| compound | space group | system | functional | remark | ionization energy [eV] |
|---|---|---|---|---|---|
| La2AuS4 | P21/c | (100) surface | ML-r²SCAN | - | 5.42 |
| TeO2 (tellurium dioxide) | P2_1/c, monoclinic | (10-1) face | ML-r2SCAN+D4 | - | 6.04 |
| NaGd(CO3)2(10-10) surface | P6_3cm, hexagonal | - | ML-r²SCAN | - | 6.10 |
| Y3CuSi4SnTe6S7(001) surface | P-42m, tetragonal | - | ML-r²SCAN | - | 5.38 |
| KAs3O4(12-1) surface | P2_1/c, monoclinic | - | ML-r²SCAN | - | 5.58 |
| Cs3RbTe2O8(10-12) surface | P-3m1, trigonal | - | ML-r²SCAN | - | 5.92 |
| C2H6N4S(010) surface | P-1, triclinic | - | ML-r²SCAN | - | 5.64 |
| Sr2MnO3(11-1) surface | C2/c, monoclinic | - | ML-r²SCAN | - | 2.76 |
| Ca5TaN5 | Pbcm | (110) surface | ML-r2SCAN+rVV10 | - | 2.57 |
| CeAlBO5(20-25) surface | R3, rhombohedral | - | ML-r²SCAN | - | 6.87 |
| K3Sr2Ca2Bi3F20 | Cmmm | (100) surface | ML-r²SCAN | - | 7.18 |
| CsDySiS4 | P212121 | (100) surface | ML-r2SCAN+rVV10 | 4f levels left out | 4.48 |
| YErB4TeO12(010) surface | P2_1, monoclinic | - | ML-r²SCAN | 4f levels left out | 7.29 |
| Sb2S3 (antimony sulfide) | R-3m, rhombohedral | (0001) face | ML-r2SCAN+rVV10 | - | 5.91 |
| Ca2HfTiO6(001) surface | P2_1/m, monoclinic | - | ML-r²SCAN | - | 6.06 |
| Ba3Mg2O2N2(0001) surface | R-3m, rhombohedral | - | ML-r²SCAN | - | 2.10 |